Machine-learning estimates, not calculations

[ML-r2SCAN+rVV10] Pm-3m ZrRu(100) on Pm-3m TmIn3(111): work of separation per unit area = 3.38 J m⁻²
[ML-r2SCAN+rVV10] NbRuSb(110)/BP(110) interface: work of separation per unit area = 2.63 J m⁻²
[ML-r2SCAN+rVV10] Ti(10-11)/CoPt(101) interface: work of separation per unit area = 5.07 J m⁻²
[ML-r2SCAN+rVV10] In(101)/LuPO4(100) interface (remark: this method failed a lab check: work of separation): work of separation per unit area = 0.47 J m⁻²
[ML-r2SCAN+rVV10] HfN(100)/Mn2Au(001) interface: work of separation per unit area = 3.72 J m⁻²
[ML-r2SCAN+rVV10] Ce(001) deposited on MoO2(010) (remark: this method has passed no lab check, and failed one on pairs that react): interface separation energy = 3.23 J m⁻²
[ML-r2SCAN+rVV10] Ir3Si(110)/BiI3(01-12) interface (remark: this method failed a lab check: work of separation): work of separation per unit area = 2.05 J m⁻²
[ML-r2SCAN+rVV10] CoGe2(111)/Ni3S2(01-12) interface: work of separation per unit area = 2.38 J m⁻²
[ML-r2SCAN+rVV10] CaO(100)/SnO2(100) interface: work of separation per unit area = 0.61 J m⁻²
[ML-r2SCAN+rVV10] CoSi(110)/AlTi4N3(0001) interface: work of separation per unit area = 4.34 J m⁻²
[ML-r2SCAN+rVV10] Pm-3m PrHg(110) on Pm-3m MgAu(111): work of separation per unit area = 1.94 J m⁻²
[ML-r2SCAN+rVV10] LiNbO2(0001)/MgO(100) interface: work of separation per unit area = 0.84 J m⁻²
[ML-r2SCAN+rVV10] Zr5Ge3(10-10)/Nb2GaC(0001) interface: work of separation per unit area = 4.31 J m⁻²
[ML-r2SCAN+rVV10] 6H SiC(10-10)/Sr2Ge(100) interface: work of separation per unit area = 2.01 J m⁻²
[ML-r2SCAN+rVV10] Cu(001) deposited on WSi2(110) (remark: this method has passed no lab check, and failed one on pairs that react): interface separation energy = 3.44 J m⁻²
[ML-r2SCAN+rVV10] Sn2S3(001)/triclinic HfZrO4(001) [baddeleyite (001)] interface: work of separation per unit area = 0.57 J m⁻²